Machine-learning estimates, not calculations

| Compound | Functional | Remark | Result |
|---|---|---|---|
| Pnma NiSi(111) on P63/mmc Tl(10-11) | ML-predicted r2SCAN+rVV10 | - | interface separation energy 1.78 J/m^2 |
| Ga (010)/Ta2Si (112) | ML-predicted r2SCAN+rVV10 | this method has passed no lab check, and failed one on pairs that react | work of interfacial separation per unit area 2.9 J/m^2 |
| monoclinic Ga2O3 (100)/orthorhombic SrN6 (001) interface | ML-predicted r2SCAN+rVV10 | - | interface separation energy 0.51 J/m^2 |
| monoclinic ZrSe3 (001)/cubic Si (110) interface | ML-predicted r2SCAN+rVV10 | - | interface separation energy 1.51 J/m^2 |
| CoAl (110)/Nb2O5 (100) | ML-predicted r2SCAN+rVV10 | this method failed a lab check: a work of adhesion's change between two substrates | work of interfacial separation per unit area 1.25 J/m^2 |
| L21 Co2MnGe (111)/orthorhombic YGe3 (001) interface | ML-predicted r2SCAN+rVV10 | - | interface separation energy 3.62 J/m^2 |
| tetragonal CuInS2 (110)/half-Heusler HoNiSb (110) interface | ML-predicted r2SCAN+rVV10 | - | interface separation energy 1.49 J/m^2 |
| rhombohedral Sb (0001)/orthorhombic PtGe (001) interface | ML-predicted r2SCAN+rVV10 | - | interface separation energy 0.77 J/m^2 |